Approximate values from a learned model for known or invented materials

Q: What does ML-r²SCAN+rVV10 with HSE06 band edges give for the V(Cl) defect in C18H10Cl2 (P-1) (remark: further charges may be stable)?
A: The (0/1+) CTL above the VBM is 0.65 eV.

Task: estimate the ML-DD-RSH-CAM result for the V(O) defect in Ra4Nb2O9 (P6_3/m) (remark: further charges may be stable).
Answer: (0/1+) CTL above the VBM 4.62 eV

Q: What does ML-DD-RSH-CAM give for the V(N) defect in Al3C2N (P6_3/mmc) (remark: further charges may be stable)?
A: The (0/1+) CTL above the VBM is 2.08 eV.

Q: What does ML-DD-RSH-CAM give for the Nb(Hf) defect in HfGeSi2O7 (C2) (remark: further charges may be stable)?
A: The (0/1+) CTL above the VBM is 2.40 eV.

Q: What does ML-r²SCAN with HSE06 band edges give for the Bi(Sn) defect in Al2Sn(BO3)2F2 (I4_1/amd) (remark: further charges may be stable)?
A: The (0/1+) CTL above the VBM is 3.47 eV.

Q: What does ML-DFT-HSE06 give for the P(La) defect in La3PS6 (Cmc2_1) (remark: further charges may be stable)?
A: The (0/1+) CTL above the VBM is 0.61 eV.

Task: estimate the ML-DFT-HSE06 result for the Cl(O) defect in Ba3Sm2O6 (R-3c) (remark: further charges may be stable; 4f levels left out).
Answer: (0/1+) CTL above the VBM 4.43 eV

Task: estimate the ML-r²SCAN with HSE06 band edges result for the Si(i) defect in ZnSi3ON4 (C2/m) (remark: further charges may be stable).
Answer: (0/1+) CTL above the VBM 3.36 eV